Formula & Symmetry & System & Theory & Swap energy ΔE_swap for two nearby atoms [eV] \\
\hline
Sr₂PdPt₂Au₃ & Cccm & pair of Au_Sr and Sr_Au antisite defects, charge: 0 & ML-r²SCAN & 2.46 \\
Co5Ga3 & I4/mcm & Ga and Co on each other's sites, charge: 0 & ML-r²SCAN & 0.67 \\